## non-crystalline Sb35Ge2Se63
ML-DFT (r2SCAN) results
remark: a learned potential made the glass
static dielectric constant: 25.9

## non-crystalline 86La2O3–14Nb2O5 (mol%)
ML-DFT (r2SCAN) results
remark: a learned potential made the glass
static dielectric constant: 26.3